Output of a DFT surrogate for real and hypothetical materials.

| Compound | Symmetry | Theory | Net moment [μB/atom] |
|---|---|---|---|
| RuTiGe | F-43m | ML-HSE06 hybrid DFT | 0.001 |
| RbAs4O6(N3) | P6/mmm | ML-r²SCAN+rVV10 | 0.000 |
| InSc2NaS4 | R-3m | ML-r2SCAN meta-GGA | 0.000 |
| Zn4V3 | P4/nmm | ML-r2SCAN meta-GGA | 0.000 |
| Pd3AlCa2Sb4 | P-4m2 | ML-r2SCAN meta-GGA | 0.000 |
| Cu2Fe3VAs6O24 | P1 | ML-r²SCAN+U | 0.045 |
| WPb3LiSe4Br3 | P-3 | ML-HSE06 hybrid DFT | 0.000 |
| LiCrC2O6 | R-3 | ML-r2SCAN meta-GGA | 0.331 |
| Ba15HgO4F24 | Cm | ML-r2SCAN meta-GGA | 0.001 |
| BaPd12B6 | R-3m | ML-r2SCAN meta-GGA | 0.000 |
| Al3Ca5 | P2_1/c | ML-DFT (PBEsol) | 0.001 |
| In2ZnGeO6 | P-1 | ML-r2SCAN meta-GGA | 0.000 |